Machine-learning estimates, not calculations

Formula	Space group	System	Method	Association energy (Mo_Hf^{-1} + C_i^{-2} → (Mo_Hf-C_i)^{-3}, positive if bound) [eV]
o-HfO2	Pca2_1, no. 29	Mo_Hf–C_i	ML-predicted HSE06	0.72